Estimates, from a fitted model

For each compound: ML-estimated bandgap [eV]; ML-estimated polycrystalline Young's modulus [GPa]; ML-estimated Debye temperature Θ_D [kelvins]; ML-estimated bulk modulus K [GPa]
P<sub>2</sub>C<sub>12</sub>Se<sub>2</sub>F<sub>21</sub> = 3.9, 10, 177, 8
Cd3As1.1P0.9 [P42/nmc] = 0.20, 60, 202, 59
Li<sub>2</sub>Sr<sub>0.8</sub>Na<sub>0.2</sub>GeS<sub>4</sub> = 3.6, 55, 321, 42
RuNiSm<sub>2</sub>O<sub>6</sub> = 0.67, 160, 397, 170
Bi<sub>2</sub>S<sub>0.15</sub>Te<sub>2.85</sub> = 0.20, 48, 161, 36
Al<sub>0.91</sub>Ga<sub>0.09</sub>As = 2.2, 100, 382, 74
InV<sub>4</sub>Se<sub>8</sub> = 0.18, 80, 264, 79
Li<sub>2</sub>CuN<sub>4</sub>O<sub>12</sub> = 3.2, 31, 312, 21